Task: estimate the ML-HSE06 result for N_O in Rh₂O₃ (No. 60) (remark: further charges may be stable).
Answer: donor level (1+/0) above E_v 0.28 eV

Q: What does ML-r2SCAN+rVV10 give for Cs₂Na₂FeSnSe₅ (No. 2)?
A: The heat of formation is -1.03 eV per atom.

Q: What does an ML model of the study of a defect (r2SCAN+rVV10, against HSE06's band edges) give for Naᵢ in Ag₂HgGeTe₂Se₂ (No. 5) (remark: further charges may be stable)?
A: The E_form (mid-gap Fermi level, growth conditions favoring the defect) is 0.64 eV.

Task: estimate the ML-r2SCAN+U result for MgAgFeF₆ (No. 102).
Answer: compression modulus 82 GPa

Task: estimate the ML-r2SCAN+rVV10 result for 1L-h-BN supported on Ca₂N.
Answer: work of separation without relaxation 0.42 J/m²

Q: What does ML-r2SCAN+rVV10 with HSE06 band edges give for Ge_As in As₂S₃ (No. 14) (remark: further charges may be stable)?
A: The acceptor level (0/1-) above E_v is 1.09 eV.

Task: estimate the ML-r2SCAN+rVV10 result for 1L-phosphorene supported on Mo(110).
Answer: work of separation without relaxation 4.83 J/m²

Task: estimate the ML-r2SCAN+rVV10, without spin-orbit coupling, averaged at 300 K, over all directions result for GdMnO₄ (No. 15).
Answer: ⟨m_h*⟩ 3.8 m0

Q: What does ML-HSE06 + spin-orbit coupling give for the InₓAl₁₋ₓP (x = 0.875)/AlₓGa₁₋ₓAs (x = 0.5625) heterojunction grown on GaAs(001) (remark: this method failed a lab check)?
A: The conduction-band edge of Al₀.₅₆₂₅Ga₀.₄₃₇₅As above that of In₀.₈₇₅Al₀.₁₂₅P is 0.35 eV.

Task: estimate the ML-r2SCAN result for BaSn4S5 (C2/m).
Answer: effective mass (holes) 0.231 m0

Task: estimate the ML model of a dielectric-dependent hybrid + spin-orbit coupling result for the β-Ga₂O₃/β-(InₓGa₁₋ₓ)₂O₃ (x = 0.25) heterojunction grown on β-In₀.₂₅Ga₁.₇₅O₃(010) (remark: this method failed a lab check).
Answer: conduction-band edge of β-In₀.₅Ga₁.₅O₃ above that of β-Ga₂O₃ -0.40 eV

Q: What does ML-r2SCAN+U+rVV10 give for ThFe₂I₈ (No. 12)?
A: The estimated energy gap is 1.76 eV.